Estimates for ideal, clean interfaces

Pnma ZrPtGe(001) on Pm-3m TiTc(111) was studied in ML-predicted r²SCAN+rVV10, where its work of separation equals 4.3 J/m².
Within ML-predicted r²SCAN+rVV10, Pb(001) on In2O3(01−12) (corundum structure) (remark: this method failed a lab check: a work of adhesion's change between two substrates) is found to have a work of separation of 0.92 J/m².
Pt(110) deposited on Sn(101) was studied in ML-predicted r²SCAN+rVV10, where its work of separation equals 3.8 J/m².
Te2O5(10-1) deposited on AgI(111)B was studied in ML-predicted r²SCAN+rVV10, where its work of separation equals 0.3 J/m².
Within ML-predicted r²SCAN+rVV10, Rh2P(111) deposited on TlErS2(0001) (remark: this method failed a lab check: work of separation) is found to have a work of separation of 0.69 J/m².
V3Ge(100) deposited on PtTe(0001) was studied in ML-predicted r²SCAN+rVV10, where its work of separation equals 2.12 J/m².
PtIn2(111) deposited on Sr3GaN3(0001) was studied in ML-predicted r²SCAN+rVV10 (remark: this method failed a lab check: work of separation), where its work of separation equals 1.64 J/m².
Within ML-predicted r²SCAN+rVV10, Pm-3m NbIr3(100) on Fd-3m ZrMo2(111) is found to have a work of separation of 6.01 J/m².
Within ML-predicted r²SCAN+rVV10, cubic SrZrO3(100) deposited on Ba2ZnN2(001) is found to have a work of separation of 2.81 J/m².
Within ML-predicted r²SCAN+rVV10, CrO2(101) deposited on TaBO4(110) (remark: this method failed a lab check: work of separation) is found to have a work of separation of 1.7 J/m².
Within ML-predicted r²SCAN+rVV10, Fm-3m Cu(110) on Pnma Pd3B(010) is found to have a work of separation of 3.13 J/m².
Within ML-predicted r²SCAN+rVV10, Cc BiScO3(010) on Pnma NdScO3(001) is found to have a work of separation of 2.67 J/m².
I4/mmm NbPd3(001) on Im-3m Cr(100) was studied in ML-predicted r²SCAN+rVV10, where its work of separation equals 3.82 J/m².
Within ML-predicted r²SCAN+rVV10, MgTe2(110) deposited on KMgH3(110) is found to have a work of separation of 0.69 J/m².
Within ML-predicted r²SCAN+rVV10, I41md NbAs(103) on P42/mnm MgTa2O6(100) (remark: this method failed a lab check: work of separation) is found to have a work of separation of 0.51 J/m².
Within ML-predicted r²SCAN+rVV10, TbTe(100) deposited on Ru(10-11) is found to have a work of separation of 2.66 J/m².
Within ML-predicted r²SCAN+rVV10, Ta2Se3(10-1) deposited on LaSn3(110) is found to have a work of separation of 0.87 J/m².
ZrSi(001) deposited on AlGaN2(100) [wurtzite (11-20)] was studied in ML-predicted r²SCAN+rVV10 (remark: this method failed a lab check: work of separation), where its work of separation equals 2.11 J/m².
I4/mmm In(001) on I4/mcm Fe2B(211) was studied in ML-predicted r²SCAN+rVV10, where its work of separation equals 2.16 J/m².
Within ML-predicted r²SCAN+rVV10, P-3m1 PtTe2(0001) on Fm-3m Co(100) is found to have a work of separation of 1.83 J/m².
P63/mmc Nb2AlC(0001) on P63/mmc Tb(0001) was studied in ML-predicted r²SCAN+rVV10, where its work of separation equals 3.27 J/m².
ZrSi(111) deposited on CuAlSe2(103) was studied in ML-predicted r²SCAN+rVV10 (remark: this method failed a lab check: work of separation), where its work of separation equals 1.49 J/m².
CoSn(10-10) deposited on V(111) was studied in ML-predicted r²SCAN+rVV10, where its work of separation equals 4.16 J/m².
LaNi2(100) deposited on Al(111) was studied in ML-predicted r²SCAN+rVV10, where its work of separation equals 2.89 J/m².
BaMoO3(100) deposited on TiAl(101) was studied in ML-predicted r²SCAN+rVV10, where its work of separation equals 2.94 J/m².
Ir3Si(110) deposited on Os(0001) was studied in ML-predicted r²SCAN+rVV10, where its work of separation equals 5.68 J/m².
Within ML-predicted r²SCAN+rVV10, ZnSe(111)B deposited on CaGeN2(110) is found to have a work of separation of 1.07 J/m².
Within ML-predicted r²SCAN+rVV10, InBi(102) deposited on HfO2(011) (Pbca) (remark: this method failed a lab check: work of separation) is found to have a work of separation of 0.7 J/m².
Within ML-predicted r²SCAN+rVV10, ThNi2(10-10) deposited on CaF2(110) (remark: this method failed a lab check: work of separation) is found to have a work of separation of 1.17 J/m².
WC(11-20) deposited on Nb3Pt(110) was studied in ML-predicted r²SCAN+rVV10, where its work of separation equals 4.99 J/m².
Rh(001) on MgF2(100) (rutile structure) was studied in ML-predicted r²SCAN+rVV10 (remark: this method failed a lab check: a work of adhesion's change between two substrates), where its work of separation equals 0.56 J/m².
Within ML-predicted r²SCAN+rVV10, Pna21 ZnSiN2(120) on C2/c BiVO4(110) is found to have a work of separation of 1.59 J/m².